Rough figures, taken from calculations and perturbed at random

Within approximate r2SCAN meta-GGA, sulfur interstitial migration in Ga2O3 (space group C2/m) (β-phase, doubly positive) is found to have a migration barrier (along [0 1 0]) of 0.77 eV. The strontium–vacancy pair moving on the titanium sublattice in TiO2 (space group P42/mnm) (rutile, net charge -6) was studied in approximate r2SCAN meta-GGA (remark: The guest and the vacancy have formal charges of one sign, so they may repel, and be kept together only by the definition), where its migration barrier (in all three dimensions) equals 2.03 eV.